Learned estimates of DFT results for real and hypothetical materials (not first-principles results)

According to ML-r2SCAN with HSE06 band edges, vanadium at the copper position in GaInCu2S4 (space group I-4, no. 82) (remark: further charges may be stable) has a transition level above valence band (+1/0) of 1.6 eV.

According to ML-r2SCAN+rVV10 with HSE06 band edges, the hafnium ditelluride/monolayer bismuth oxychloride junction (remark: this method failed a lab check) has an electron barrier of 0.2 eV.